Rough figures, taken from calculations and perturbed at random

approximate r2SCAN gives the Ta_Co-V_Co pair in Co (hcp) a migration barrier (in all three dimensions) of 0.87 eV.
approximate r2SCAN predicts that diffusing C interstitials with charge -2 in zinc-blende ZnTe has an activation energy for migration (in all three dimensions) of 0.74 eV.
approximate HSE06 predicts that the +2 state of the Ti interstitial in ZrSiO4 [I41/amd] (zircon-type, unpaired electrons: 2) has a diffusion barrier (along [0 0 1]) of 0.2 eV.
approximate r2SCAN predicts that the interstitial Au atom, q = +1 in InGaAs2 (ordered zinc-blende) has a migration enthalpy (within the (0 0 1) plane) of 0.46 eV.
approximate r2SCAN predicts that interstitial beryllium diffusion in SiO2 [P3221] (α-quartz, charge +2) has a migration energy (along [0 0 1]) of 0.86 eV.
approximate r2SCAN gives vacancy-assisted In on Zn sites (with V_Zn) [-1] in ZnSe [F-43m] (zinc-blende) an activation energy for migration (in all three dimensions) of 1.26 eV.
approximate HSE06 gives interstitial Fe in charge state +1 in SnO (tetragonal, unpaired electrons: 3) a migration enthalpy (within the (0 0 1) plane) of 0.22 eV.
approximate r2SCAN predicts that Zn in interstitial configuration with charge +2 in Y3Al5O12 (garnet) has an energy barrier for diffusion (excluding formation) (in all three dimensions) of 0.46 eV.
approximate HSE06 gives Cu_int^+1 in ZrO2 (monoclinic) a long-range migration barrier (within the (1 0 0) plane) of 2.04 eV.
approximate r2SCAN gives Si on interstitial sites [0] in bulk 2H-WSe2 a migration barrier (within the (0 0 1) plane) of 0.85 eV.
approximate HSE06 gives mobile interstitial O [0] in AlN [P63mc] (wurtzite) a migration barrier (in all three dimensions) of 1.49 eV.
approximate r2SCAN predicts that interstitial titanium diffusion in HfSiO4 [I41/amd] (zircon-type, charge +4) (remark: r2SCAN's barrier changed by +0.55 eV from the smaller supercell to the larger, so it may not be converged in the cell's size) has a long-range migration barrier (along [0 0 1]) of 1.34 eV.
approximate r2SCAN predicts that Ag_i^0 in orthorhombic Si2N2O (unpaired electrons: 1) has a migration barrier (along [0 0 1]) of 0.08 eV.
approximate HSE06 gives migration of interstitial Pd in Cu2O [Pn-3m] (cuprite, charge 0) a kinetic barrier to long-range diffusion (in all three dimensions) of 0.34 eV.
approximate r2SCAN predicts that Se_As + V_As complex in the +2 charge state in AlAs (zinc-blende) (remark: The guest and the vacancy have formal charges of one sign, so they may repel, and be kept together only by the definition) has a hopping barrier for long-range diffusion (in all three dimensions) of 2.68 eV.
approximate r2SCAN gives interstitial W diffusion in La2O3 [P-3m1] (hexagonal, charge +2) a diffusion barrier (within the (0 0 1) plane) of 2.05 eV.
approximate HSE06 gives Mo migration by the interstitial mechanism in ZnS [F-43m] (zinc-blende, charge 0) (remark: At the highest saddle the closed shell isn't the lowest electronic state; If the spin changes on the way, to 4 unpaired electrons, the barrier in r2SCAN could be as low as 0.73 eV; If the spin changes on the way, to 4 unpaired electrons, the barrier in HSE06 could be as low as 0.77 eV; If the spin changes on the way, to 2 unpaired electrons, the barrier in r2SCAN in the smaller cell could be as low as 1.20 eV) a migration enthalpy (in all three dimensions) of 2.03 eV.
approximate r2SCAN predicts that the -1 state of the P interstitial in CdTe [F-43m] (zinc-blende) (remark: In r2SCAN, at the highest saddle, a mostly filled level lies 0.28 eV above the host's conduction edge, so with that method's gap the defect may not hold this charge there) has a migration enthalpy (in all three dimensions) of 0.55 eV.
approximate HSE06 gives diffusing Cl interstitials in charge state +1 in Al2O3 [C2/m] (θ-phase) an energy barrier for diffusion (excluding formation) (along [0 1 0]) of 0.24 eV.
approximate r2SCAN predicts that Mg on the Ag site paired with a Ag vacancy in Ag [Fm-3m] (fcc) has a migration barrier (in all three dimensions) of 1.12 eV.
approximate r2SCAN predicts that diffusing Hf interstitials with charge +2 in GaAs (zinc-blende, unpaired electrons: 2) (remark: The search reached its limit of time before it had tried every likely hop, so a lower path is likelier than usual; If the spin changes on the way, to 0 unpaired electrons, the barrier in r2SCAN could be as low as 0.98 eV; If the spin changes on the way, to 0 unpaired electrons, the barrier in HSE06 could be as low as 1.01 eV) has a migration energy (in all three dimensions) of 2.04 eV.